Estimated by a model fitted to DFT

1. hexagonal gallium nitride, I–Sn complex (I_{N}–Sn_{Ga}): ML-estimated HSE association energy for neutral pair from neutral constituents (> 0 is attractive) 0.06 eV
2. monoclinic hafnium oxide, Mn–Sr complex (Mn_{Hf}–Sr_{Hf}): ML-predicted HSE association energy for Mn_{Hf}[2−] + Sr_{Hf}[2−] ⇌ (Mn_{Hf}–Sr_{Hf})[4−] (> 0 is attractive) -0.69 eV
3. 3C-silicon carbide, N–O complex (N_{C}–O_{i}): estimated HSE association energy for N_{C}[+] + O_{i}[0] ⇌ (N_{C}–O_{i})[+] (> 0 is attractive) 0.3 eV
4. cubic gallium arsenide, Mo–K complex (Mo_{Ga}–K_{i}): ML-HSE association energy for Mo_{Ga}[+] + K_{i}[+] ⇌ (Mo_{Ga}–K_{i})[2+] (> 0 is attractive) -0.1 eV
5. InGaZnO4 (P2/m), Fe on Zn's site next to Sb on Ga's site, an ordered alloy: ML-estimated HSE association energy for Fe_{Zn}[+] + Sb_{Ga}[2+] ⇌ (Fe_{Zn}–Sb_{Ga})[3+] (> 0 is attractive) -0.63 eV
6. wurtzite aluminum nitride, Mn–Sb complex (Mn_{Al}–Sb_{Al}): ML-predicted HSE association energy for Mn_{Al}[+] + Sb_{Al}[2+] ⇌ (Mn_{Al}–Sb_{Al})[3+] (> 0 is attractive) -0.87 eV
7. rutile titanium dioxide, O-vacancy-assisted migration of O-site F, q=+3: ML-estimated HSE migration barrier 1 eV
8. β-Si3N4 (P63/m), Li on Si's site next to Zr on Si's site: ML-HSE association energy for Li_{Si}[−] + Zr_{Si}[0] ⇌ (Li_{Si}–Zr_{Si})[−] (> 0 is attractive) 0.79 eV
9. monoclinic ZrO2 (P21/c), Al on Zr's site next to P on O's site: estimated HSE (remark: shallow levels aren't counted) (4+/6+) charge transition level above the VBM 1.38 eV
10. monoclinic gallium oxide, Ag–Ta complex (Ag_{Ga}–Ta_{Ga}): ML-estimated HSE (remark: shallow levels aren't counted) (−/0) charge transition level above the VBM 4.13 eV
11. bixbyite indium oxide, interstitial Zr diffusion, q=+2: ML-predicted r²SCAN migration barrier 1.89 eV
12. monoclinic HZO (#7), La–W complex (La_{Zr}–W_{Zr}), atomically ordered alloy: estimated HSE association energy for La_{Zr}[0] + W_{Zr}[2+] ⇌ (La_{Zr}–W_{Zr})[2+] (> 0 is attractive) 0.27 eV
13. diamond cubic Si (Fd-3m), Pt on Si's site next to interstitial Cu: ML-predicted HSE association energy for p-type limit, EF = Ev (> 0 is attractive) 0.05 eV
14. rhombohedral lanthanum aluminate, Si–W complex (Si_{Al}–W_{Al}): surrogate HSE (remark: shallow levels aren't counted) (0/+) charge transition level above the VBM 4.87 eV
15. alpha-quartz SiO2 (P3221), interstitial N next to interstitial N: ML-HSE association energy for N_{i}[0] + N_{i}[+] ⇌ (N_{i}–N_{i})[+] (> 0 is attractive) 2.74 eV
16. α-Al2O3 (R-3c), interstitial Cu next to interstitial Mn: ML-predicted HSE association energy for EF = Ev + Eg/2 (> 0 is attractive) 0.25 eV